P-43m Cu3TaTe4(100) on R-3m B6As(10-11); ML-r²SCAN+rVV10 (remark: this method failed a lab check); work per unit area to separate the interface into two free surfaces 1.0 J/m²
SrNb3S6 in P63/mcm, (21-30) surface; ML-r²SCAN+rVV10; γ_surf 1.0 J/m²
amorphous 62HfO2–38MgO (mol%); ML-r²SCAN with HSE06's shift (remark: a learned potential made the glass; this method failed a lab check); estimated Tauc bandgap Eg 5.6 eV
K2CuP in Cmcm, Cu migration by the vacancy mechanism, charge: 1, path: the easiest; ML-r²SCAN+rVV10 on a learned potential's paths; migration energy barrier 1.3 eV
Na5RuO6 in #12; ML-PBEsol+U (remark: without LO-TO splitting); highest optical phonon frequency at Γ 667 cm-1
K2RuO3 in P1, (1-11) surface, from the bulk band edges; ML-DFT-r2SCAN; valence band maximum below the vacuum level 3.1 eV
silver aluminium sulfide (AgAlS2) in #122, Ag self-interstitial (Ag_i); ML-DFT-HSE06 (remark: further charges may be stable); trap level Et − Ev (+1/0) 3.0 eV
SrLi2Ce2MnSe2O9 in #107; ML-r²SCAN+U; shear modulus μ 42 GPa
Cu host with H solute at T = 900 K; ML-DFT-r2SCAN; grain-boundary segregation free energy ΔG_seg -0.2 eV
Ca2Au3ZnMg4 in #115; ML-DFT-r2SCAN; compression modulus 58 GPa
crystalline Cr3Tl on top of alumina; ML-DFT-r2SCAN (remark: a learned potential made the glass; this method failed a lab check); Φm,eff 4.2 eV
Bi3Zn on top of silica; ML-DFT-r2SCAN (remark: a learned potential made the glass; this method failed a lab check); Φm,eff 4.1 eV
Ag5In in #12; ML-DFT-PBEsol; bulk resistivity at room temperature 4.2 uOhm cm
hafnium diselenide (HfSe2) in #29, (100) surface plane, from the bulk band edges; ML-DFT-HSE06; valence band maximum below the vacuum level 6.1 eV
CsPrCdO3 in #63; ML-r²SCAN+rVV10; CBM effective mass 0.4 m0
Mg3HgTe4 in #215, substitutional Sb on the Te site (Sb_Te); an ML model of the study of a defect (r²SCAN+rVV10, against HSE06's band edges) (remark: further charges may be stable); defect formation energy E_f (EF at midgap, most favorable chemical potentials) 1.7 eV
indium(I) selenide (In2Se) in #164, (10-10) surface plane; ML-r²SCAN+rVV10; work function 3.8 eV
amorphous Ta77Sr23 oxynitride with 50% N; ML-r²SCAN+rVV10 (remark: a learned potential made the glass); energy of formation ΔEf -2.2 eV per atom
SrMg3ZnTe5 in #198; ML-r²SCAN+rVV10; compression modulus 34 GPa
bilayer CaSe2; ML-r²SCAN+rVV10 (remark: this method failed a lab check); energy per unit area required to separate the layers 0.31 J/m²
Be4Se3S in #31, antisite Se on the S sublattice (Se_S); ML-r²SCAN+rVV10 with HSE06 band edges (remark: further charges may be stable); trap level Et − Ev (+1/0) 0.0 eV
Cr3BiMo4O12 in #62; ML-r²SCAN+U; hole effective mass 5 m0
LaMo6Se8 in #148; ML-DFT-r2SCAN; compression modulus 77 GPa
Ba3CeSb3PbAu4 in P42/n, (120) surface; ML-DFT-r2SCAN; work function 3.4 eV
amorphous Hf41Bi26La24Ni9 oxide; ML-DFT-r2SCAN (remark: a learned potential made the glass); static dielectric constant 22
cadmium selenide (000-1) contacted by VPd2; ML-r²SCAN with HSE06 band edges (remark: this method failed a lab check); n-SBH 0.2 eV
ScPd3O6 in #65; ML-r²SCAN, quasi-harmonic to first order; αV/3 at 300 K (r2SCAN) 7 ppm/°C
a-Nb0.82Zr0.18O0.29N1.414; ML-DFT-r2SCAN (remark: a learned potential made the glass); static dielectric constant 32
YInGe2 in #123; ML-DFT-r2SCAN; compression modulus 72 GPa
Mg3Mn3In2CoNi in P3m1, (11-20) surface; ML-DFT-r2SCAN; work function 4.0 eV
osmium(0001)/aluminum nitride (10−10) (wurtzite structure) interface; ML-r²SCAN+rVV10 with HSE06 band edges; n-SBH 3.3 eV
osmium(0001)/single-layer WSSe (S side down) contact; ML-r²SCAN+rVV10 with HSE06 band edges (remark: this method failed a lab check); n-SBH 0.7 eV